Estimated by a model fitted to DFT

{"compound": "Pm-3m TiRu(111) on F-43m AlSb(110)", "method": "surrogate r2SCAN+rVV10", "remark": "this method failed a lab check: work of separation", "work of separation [J/m²]": 3.29}
{"compound": "Pm-3m Ti3InN(100) on I4/mmm ZrAl3(001)", "method": "surrogate r2SCAN+rVV10", "work of separation [J/m²]": 3.97}
{"compound": "tetragonal TaRu (110) grown on hexagonal Pd2Si (11-21)", "method": "surrogate r2SCAN+rVV10", "work of separation [J/m²]": 4.05}
{"compound": "Ce(001) on WSi-ended W5Si3(110) (W5Si3 structure)", "method": "surrogate r2SCAN+rVV10", "remark": "this method has passed no lab check, and failed one on pairs that react", "work of separation [J/m²]": 3.36}
{"compound": "cubic Na (100) grown on cubic CuI (100)", "method": "surrogate r2SCAN+rVV10", "remark": "this method failed a lab check: work of separation", "work of separation [J/m²]": 0.54}
{"compound": "cubic LaRu2 (100) grown on cubic Ta (110)", "method": "surrogate r2SCAN+rVV10", "work of separation [J/m²]": 4.26}
{"compound": "tetragonal CoSn2 (101) grown on tetragonal AuI (001)", "method": "surrogate r2SCAN+rVV10", "remark": "this method failed a lab check: work of separation", "work of separation [J/m²]": 0.28}
{"compound": "tetragonal FePt (001) grown on cubic Pb (100)", "method": "surrogate r2SCAN+rVV10", "work of separation [J/m²]": 2.26}
{"compound": "Im-3m W(110) on Pm-3m HfIr3(100)", "method": "surrogate r2SCAN+rVV10", "work of separation [J/m²]": 6.36}
{"compound": "tetragonal CoGa3 (001) grown on cubic VRh3 (100)", "method": "surrogate r2SCAN+rVV10", "work of separation [J/m²]": 4.55}
{"compound": "Cr (110)/β-gallia-type Ga2O3 (100) interface", "method": "surrogate r2SCAN+rVV10", "remark": "this method failed a lab check: a work of adhesion's change between two substrates", "work of separation [J/m²]": 1.43}
{"compound": "cubic HoHg (110) grown on cubic SiC2N4 (110)", "method": "surrogate r2SCAN+rVV10", "remark": "this method failed a lab check: work of separation", "work of separation [J/m²]": 1.42}
{"compound": "cubic Li (110) grown on cubic SrPd2 (111)", "method": "surrogate r2SCAN+rVV10", "work of separation [J/m²]": 1.73}
{"compound": "R-3 MgTiO3(01-12) on Fm-3m BaF2(111)", "method": "surrogate r2SCAN+rVV10", "work of separation [J/m²]": 1.08}
{"compound": "cubic VN (100) grown on trigonal Mg3Sb2 (10-11)", "method": "surrogate r2SCAN+rVV10", "remark": "this method failed a lab check: work of separation", "work of separation [J/m²]": 0.78}
{"compound": "hexagonal MgB2 (10-11) grown on tetragonal SrNb4O6 (001)", "method": "surrogate r2SCAN+rVV10", "work of separation [J/m²]": 1.17}
{"compound": "hexagonal Tm (0001) grown on orthorhombic ZrSi2 (010)", "method": "surrogate r2SCAN+rVV10", "work of separation [J/m²]": 3.74}
{"compound": "Pm-3m NbRh3(100) on P63/mmc PtSn(10-10)", "method": "surrogate r2SCAN+rVV10", "work of separation [J/m²]": 2.99}
{"compound": "tetragonal Sr2TiO4 (001) grown on tetragonal BaTiO3 (110)", "method": "surrogate r2SCAN+rVV10", "work of separation [J/m²]": 0.81}
{"compound": "C2/m Ga2O3(100) on I4/mmm Ba3In2O6(001)", "method": "surrogate r2SCAN+rVV10", "work of separation [J/m²]": 0.85}
{"compound": "NiAl (110)/TaN-terminated Ta2N (−12−11) interface", "method": "surrogate r2SCAN+rVV10", "remark": "this method has passed no lab check, and failed one on pairs that react", "work of separation [J/m²]": 3.43}
{"compound": "cubic Cr (111) grown on orthorhombic Pd7Se4 (010)", "method": "surrogate r2SCAN+rVV10", "work of separation [J/m²]": 3.9}
{"compound": "Fd-3m Mg2GeO4(111) on C2/m MnPS3(001)", "method": "surrogate r2SCAN+rVV10", "work of separation [J/m²]": 0.53}
{"compound": "Fm-3m LiI(110) on Fm-3m K2SnCl6(110)", "method": "surrogate r2SCAN+rVV10", "work of separation [J/m²]": 0.19}